compound; functional; remark; interface separation energy [J/m²]
Pm-3m NiAl(110) on R-3m Cs2O(10-14), fit 2; ML-r2SCAN+rVV10; this method failed a lab check; 0.96
sodium chloride (110)/scandium niobate (110) interface, fit 2; ML-r2SCAN+rVV10; this method failed a lab check; 0.64
lutetium titanate (110)/copper (100) interface, fit 2; ML-r2SCAN+rVV10; this method failed a lab check; 1.05
nickel titanate (0001)/calcium oxide (100) interface, fit 2; ML-r2SCAN+rVV10; this method failed a lab check; 1.31